Predictions of a model fitted to DFT for materials that may not exist.

ML-HSE06 hybrid DFT run on Cr2O8RhTl (P-3m1, No. 164) finished: ε∞ = 4.74
ML-r2SCAN meta-GGA run on CdCr2Te4 (Fd-3m, No. 227) finished: hole eff. mass = 0.83 m₀
ML-HSE06 hybrid DFT run on RbAuZnS2 (Cmme) finished: predicted E_gap = 2.75 eV
ML-HSE06 hybrid DFT run on CaSe2O5 (calcium diselenite) (Pbca, No. 61) finished: ε∞ = 3.03
ML-r2SCAN+D3 run on a-As0.5Ge0.5 (remark: a learned potential made the glass) finished: energy of formation (E_form) = -0.08 eV atom⁻¹
ML-r2SCAN with HSE06 band edges run on CuO2Y (P63/mmc, No. 194), vanadium incorporated on the Y sublattice (remark: further charges may be stable) finished: transition level ε(0/-) measured from the VBM = 2.54 eV
ML-r2SCAN+rVV10 run on Rh(110)/LaCu2(0001) stack (remark: this method failed a lab check) finished: ideal work of separation (W_sep) = 4.28 J/m^2
ML-HSE06 + SOC run on In0.375Ga0.625As/In0.3125Al0.6875As0.875Sb0.125 on InP(110) (remark: this method failed a lab check) finished: hole barrier from the first layer into the second layer = 0.19 eV